{"compound": "a-S33Ge21As18Se15Sb13", "method": "ML-HSE", "remark": "a learned potential made the glass", "estimated band gap excluding tail states [eV]": 2.05}
{"compound": "LiGaO2 (lithium gallate)", "space_group": "P6_3/mmc", "method": "ML-r²SCAN", "remark": "without LO-TO splitting", "maximum zone-center phonon frequency (no LO-TO splitting) [cm-1]": 662}
{"compound": "Rb2SmReN4", "space_group": "P2_1/m", "method": "ML-r²SCAN", "κL (avg., isotopically pure, 300 K, r2SCAN-BTE) [W m⁻¹ K⁻¹]": 1.78}
{"compound": "Tl2CuSbSe4", "space_group": "I-4", "system": "(110) surface", "method": "ML-r²SCAN", "valence band maximum below the vacuum level [eV]": 4.86}
{"compound": "Ni3S4", "space_group": "R-3m", "system": "neutral S vacancy, S-rich", "method": "ML-r²SCAN+rVV10", "E_form [eV]": 1.62}
{"compound": "Cr2NiO4", "space_group": "Fddd", "system": "Cr_Ni + Ni_Cr antisite pair, charge: 0", "method": "ML-r²SCAN+U", "total energy change on exchanging the positions of two nearby atoms [eV]": 2.01}
{"compound": "CaH2 (calcium hydride)", "space_group": "Pnma", "method": "ML-r²SCAN", "remark": "without LO-TO splitting", "maximum zone-center phonon frequency (no LO-TO splitting) [cm-1]": 1195}
{"compound": "Lu2I2Cl", "space_group": "C2/m", "system": "at 300 K", "method": "ML-r²SCAN", "κL (isotopically pure) [W m⁻¹ K⁻¹]": 1.66}
{"compound": "Li2CS3", "space_group": "Cmc2_1", "method": "ML-HSE06+D3", "estimated electronic band gap [eV]": 3.09}
{"compound": "Ba2NiF6", "space_group": "Cmce", "method": "ML-r²SCAN+U", "me* [m₀]": 20.5}
{"compound": "CuRh2In", "space_group": "Fm-3m", "system": "(311) surface", "method": "ML-r²SCAN", "E_surf [J/m^2]": 1.88}
{"compound": "Pt6Ti12O", "space_group": "R-3m", "system": "(01-11) surface", "method": "ML-r²SCAN", "E_surf [J/m^2]": 2.22}
{"compound": "Mg2Ni5Se2O15", "space_group": "P2_1", "method": "ML-r²SCAN", "shear modulus [GPa]": 71}
{"compound": "PtSn(10-10) (P6_3/mmc) grown on Sr2NBr(10-14) (R-3m)", "method": "ML-r²SCAN+rVV10", "remark": "this method failed a lab check", "work of interfacial separation [J/m^2]": 1.06}
{"compound": "Rh2Ge2O7", "space_group": "P-1", "system": "(010) surface", "method": "an ML model of the study of adsorption in HSE06+D4 (starting from r²SCAN's structures)", "E_ads of NH3 (HSE06+D4) [eV]": -2.31}
{"compound": "amorphous W38N34Al15Co13", "method": "ML-r²SCAN", "remark": "a learned potential made the glass; the modulus is about 15% above a fully relaxed glass's", "Young's modulus E [GPa]": 194}
{"compound": "KRa3Na2V3O12", "space_group": "P2_1", "method": "ML-r²SCAN+rVV10", "estimated electronic band gap [eV]": 4.10}
{"compound": "Na3Rh(NO2)6 (sodium hexanitrorhodate(III))", "space_group": "R-3m", "method": "ML-GGA-PBEsol", "bulk modulus B [GPa]": 32.5}
{"compound": "YIrC2", "space_group": "Amm2", "method": "ML-GGA-PBEsol", "shear modulus [GPa]": 86}
{"compound": "Ba4Mn2O7", "space_group": "Cmce", "method": "ML-HSE", "high-frequency relative permittivity": 4.33}
{"compound": "Pt3Al/a-SiO2", "method": "ML-r²SCAN", "remark": "a learned potential made the glass; this method failed a lab check", "effective work function of the metal on the dielectric [eV]": 4.87}
{"compound": "CuGe2O5", "space_group": "Pmma", "system": "temperature: 300", "method": "ML-r²SCAN", "κL (avg., isotopically pure, 300 K, r2SCAN-BTE) [W m⁻¹ K⁻¹]": 8.4}
{"compound": "MgPt2P", "space_group": "Pnma", "system": "Pt diffusing interstitially, path: the easiest", "method": "ML-r²SCAN on a learned potential's paths", "migration barrier [eV]": 0.51}
{"compound": "Ni (nickel)", "system": "Au in dilute solid solution", "method": "ML-r²SCAN", "enthalpy of solution from the pure element [eV]": 0.87}